Machine-learning estimates, not calculations

Compound  Symmetry  Case  Method  Remark  Result
monoclinic HfO2  P21/c  K_Hf-Ta_Hf complex  estimated HSE06  shallow levels aren't counted  transition level above valence band (0/-2) 1.59 eV
α-Al2O3  -  nearest-neighbour configuration of one Y atom in place of a host Al atom and a single H interstitial  surrogate HSE06  shallow levels aren't counted  transition level above valence band (+1/-1) 5.42 eV
3C-SiC  -  Ag on Si's site next to Sc on Si's site  surrogate HSE06  shallow levels aren't counted  E(0/-1) − E_VBM 0.67 eV
HfZrO4  Pc  Sc in place of one Hf atom beside P on the Zr site, an ordered alloy  ML-HSE06  shallow levels aren't counted  ε(+2/+1) − E_V 0.41 eV